Approximate values from a learned model:

HgIn₂S₅ (space group Pnma) by ML-r2SCAN+rVV10 => predicted band gap volume deformation potential -1.47 eV
ordered Cd₀.₅Zn₀.₅S (space group I-42d) by ML-DFT-r2SCAN => predicted band gap volume deformation potential -3.33 eV
HfH₇ClCuN₂O₆ (space group Pnma) by ML-r2SCAN+rVV10 => predicted band gap volume deformation potential 0.19 eV
Ti₂Mn₂BaO₇ (space group Imm2) by ML-r2SCAN+U => predicted band gap volume deformation potential 3.60 eV